Surrogate-model predictions

Crystal & Symmetry & Case & Theory & Remark & Result \\
\hline
α-Al$_{2}$O$_{3}$ & R-3c & carbon–hydrogen defect pair (C$_{i}$–H$_{i}$) & ML-hybrid DFT (HSE06) & shallow levels aren't counted & E(3+/2+) - E$_{VBM}$ 2.09 eV \\
Si2N2O & Cmc21 & Mg on Si's site next to P on N's site & ML-predicted hybrid DFT (HSE06) & - & pairing energy for neutral defects (positive means attraction) 2.56 eV \\
hexagonal La$_{2}$O$_{3}$ & P-3m1 & tin–lanthanum defect pair (Sn$_{La}$–La$_{i}$) & ML-estimated hybrid DFT (HSE06) & - & pairing energy for Sn$_{La}$′′′ + La$_{i}^{•}$ ⇌ (Sn$_{La}$–La$_{i}$)′′ (positive means attraction) 2.18 eV \\
diamond cubic Si & Fd-3m & Pt on Si's site next to interstitial Cl & estimated hybrid DFT (HSE06) & shallow levels aren't counted & E(+/0) - E$_{VBM}$ 0.58 eV \\
o-HfO$_{2}$ & Pca2$_{1}$ & lutetium–tungsten defect pair (Lu$_{Hf}$–W$_{Hf}$) & ML-hybrid DFT (HSE06) & shallow levels aren't counted & E(2−/4−) - E$_{VBM}$ 5.27 eV \\
SiC & P63mc & Sr migration by the vacancy mechanism, 4H, on Si's site, paired with a vacancy of Si, charge 0 & estimated DFT (r2SCAN) & - & migration barrier 4.71 eV \\
bixbyite In2O3 & Ia-3 & Li on In's site next to Mo on In's site & ML-estimated hybrid DFT (HSE06) & shallow levels aren't counted & E(2+/+) - E$_{VBM}$ 0.29 eV \\
β-Ga2O3 & C2/m & W on Ga's site next to interstitial O & ML-hybrid DFT (HSE06) & - & pairing energy for Fermi energy at the conduction band edge (positive means attraction) 1.06 eV \\
CuAu-I ordered InGaAs2 & P-4m2 & Sc on In's site next to a vacancy of As, an ordered alloy & estimated hybrid DFT (HSE06) & - & pairing energy for Sc$_{In}^{×}$ + Va$_{As}^{•}$ ⇌ (Sc$_{In}$–Va$_{As}$)$^{•}$ (positive means attraction) 0.08 eV \\
rhombohedral LaAlO3 & R-3c & In on Al's site next to interstitial Ni & ML-hybrid DFT (HSE06) & - & pairing energy for neutral defects (positive means attraction) 0.2 eV \\
zinc-blende GaSb & F-43m & vacancy of Ga next to interstitial vanadium (V, which isn't a vacancy) & surrogate hybrid DFT (HSE06) & shallow levels aren't counted & E(−/2−) - E$_{VBM}$ 0.25 eV \\
SnO2 & P42/mnm & Te migration by the interstitial mechanism, rutile, charge +2 & ML-estimated DFT (r2SCAN) & - & migration barrier 1.05 eV \\
BN & F-43m & iron–hydrogen defect pair (Fe$_{i}$–H$_{i}$) & ML-predicted hybrid DFT (HSE06) & shallow levels aren't counted & acceptor ionization energy (0/−) 5.58 eV \\
CaF$_{2}$ & Fm-3m & tin–yttrium defect pair (Sn$_{Ca}$–Y$_{Ca}$) & surrogate hybrid DFT (HSE06) & - & pairing energy for neutral defects (positive means attraction) 1.18 eV \\
2H-WS$_{2}$ & - & nitrogen–titanium defect pair (N$_{S}$–Ti$_{W}$) & surrogate hybrid DFT (HSE06) & shallow levels aren't counted & E(2−/3−) - E$_{VBM}$ 1.41 eV \\
HfZrO$_{4}$ & Pc & indium–lithium defect pair (In$_{Zr}$–Li$_{Hf}$), an ordered alloy & ML-estimated hybrid DFT (HSE06) & - & pairing energy for In$_{Zr}$′ + Li$_{Hf}$′ ⇌ (In$_{Zr}$–Li$_{Hf}$)′′ (positive means attraction) 0.31 eV \\
zincblende SiGe & - & arsenic–tantalum defect pair (As$_{Si}$–Ta$_{Si}$), an ordered alloy & ML-predicted hybrid DFT (HSE06) & - & pairing energy for As$_{Si}^{•}$ + Ta$_{Si}^{×}$ ⇌ (As$_{Si}$–Ta$_{Si}$)$^{•}$ (positive means attraction) 0.07 eV \\
Si3N4 & P63/m & Ta migration by the interstitial mechanism, β-phase, charge +1 & estimated DFT (r2SCAN) & - & migration barrier 0.96 eV \\
monoclinic ZrO$_{2}$ & P2$_{1}$/c & beryllium–gallium defect pair (Be$_{Zr}$–Ga$_{Zr}$) & estimated hybrid DFT (HSE06) & shallow levels aren't counted & E(+/0) - E$_{VBM}$ 0.82 eV \\
cuprite Cu$_{2}$O & Pn-3m & interstitial hafnium (Hf$_{i}$) diffusion, q = +2 & surrogate DFT (r2SCAN) & - & migration barrier 0.73 eV \\
wurtzite ZnO & P63mc & K on Zn's site next to interstitial Li & estimated hybrid DFT (HSE06) & - & pairing energy for neutral defects (positive means attraction) 3.23 eV \\
2H-MoS$_{2}$ & P6$_{3}$/mmc & iron substituting for molybdenum complexed with vanadium in an interstitial position & ML-predicted hybrid DFT (HSE06) & - & pairing energy for Fe$_{Mo}^{×}$ + vanadium$_{i}^{×}$ ⇌ (Fe$_{Mo}$–vanadium$_{i}$)$^{×}$ (positive means attraction) 0.16 eV \\
InGaZnO$_{4}$ & P2/m & niobium–tantalum defect pair (Nb$_{Zn}$–Ta$_{Ga}$), an ordered alloy & ML-estimated hybrid DFT (HSE06) & - & pairing energy for Fermi energy at the conduction band edge (positive means attraction) -0.39 eV \\
quartz (SiO$_{2}$) & P3$_{2}$21 & strontium–hydrogen defect pair (Sr$_{Si}$–H$_{i}$) & surrogate hybrid DFT (HSE06) & - & pairing energy for Sr$_{Si}$′ + H$_{i}^{•}$ ⇌ (Sr$_{Si}$–H$_{i}$)$^{×}$ (positive means attraction) 2.88 eV \\